Estimated by a model fitted to DFT

Task: estimate the ML-predicted HSE06 result for Te on N's site next to interstitial N in wurtzite GaN (space group P63mc) (remark: shallow levels aren't counted).
Answer: transition level below conduction band (+4/+2) 2.77 eV